Machine-learning estimates, not calculations

Formula, Space group, System, Functional, Result
zinc-blende SiC, -, B_Si-Ge_Si complex, estimated HSE06, binding energy in the neutral charge state 0 eV
baddeleyite (ZrO2), -, La_Zr substitutional defect paired with the Ba-on-Zr substitution at nearest-neighbour distance, ML-estimated HSE06, binding energy (attraction positive) for Ba_Zr(0) + La_Zr(-1) → Ba_Zr–La_Zr(-1) 0.48 eV
w-aluminum nitride, -, vanadium interstitial defect adjacent to oxygen on the nitrogen site, surrogate HSE06 hybrid DFT, pairing energy for O_N⁰ + vanadium_i⁰ -> (O_N–vanadium_i)⁰ (> 0 is attractive) 1.48 eV
anatase TiO2, -, N_O-Ni_i pair, surrogate HSE06, binding energy (positive if they attract) (N_O(-1) + Ni_i(+2) → N_O–Ni_i(+1)) 0.57 eV
α-quartz SiO2, -, Mg on Si's site next to interstitial Cu, surrogate HSE06, energy released by the reaction Mg_Si(-2) + Cu_i(+1) → Mg_Si–Cu_i(-1) 2.9 eV
α-Al2O3, R-3c, La substituting for Al next to Te in place of one O atom, estimated HSE06, binding energy evaluated at the valence band's top 0.79 eV
"Hf0.5Zr0.5O2 in hafnia's polar orthorhombic form, with Hf and Zr in alternate (001) planes", -, Hf_O-Ta_Hf complex, surrogate HSE06, energy gain upon Hf_O(-1) + Ta_Hf(0) → Hf_O–Ta_Hf(-1) 1.68 eV
bixbyite In2O3, -, nearest-neighbour configuration of a single Nb atom replacing In and Mo occupying one In site, ML-estimated HSE06, fixed-charge binding energy for Mo_In(+1) + Nb_In(+2) → Mo_In–Nb_In(+3) -0.54 eV
beta-Si3N4, -, Ca occupying one Si site next to P occupying one Si site, surrogate HSE06, binding energy with pair and constituents neutral 4.8 eV
"crystalline InGaZnO4, with Ga and Zn ordered in rows", -, single As atom replacing Ga and a vacancy on the Zn sublattice on neighbouring sites, ML-estimated HSE06, pair binding energy (As_Ga(+2) + v_Zn(-2) → As_Ga–v_Zn(0)) 1.71 eV
diamond cubic Si, Fd-3m, Pt replacing a Si atom next to interstitial Cu, surrogate HSE06, binding energy (positive if they attract) (between neutral defects) 1.04 eV
cuprite Cu2O, -, first-neighbour pair formed by a single Ba atom replacing Cu and F on the O sublattice, ML-HSE06, binding energy with pair and constituents neutral 2.34 eV
diamond-cubic Ge, Fd-3m, P at a site normally held by Ge and the Te_Ge substitutional defect side by side, ML-HSE06, binding energy for P_Ge(+1) + Te_Ge(+2) + e⁻ → P_Ge–Te_Ge(+2) -0.26 eV
wurtzite BeO, P63mc, O vacancy adjacent to the vanadium interstitial, estimated DFT-HSE06, binding energy for (V_O-vanadium_i)[3+] formed from V_O[+] + vanadium_i[2+] (energy cost of separating the pair) 0.6 eV
zinc-blende GaAs, -, one F atom in an interstitial position as a nearest neighbour of a single O interstitial, ML-estimated HSE06, binding energy of the +1 complex 0.43 eV
monoclinic Ga2O3, -, Si dopant on a Ga site complexed with the vanadium interstitial, ML-estimated DFT-HSE06, complex binding energy for Fermi energy at the conduction band edge (energy cost of separating the pair) 0.02 eV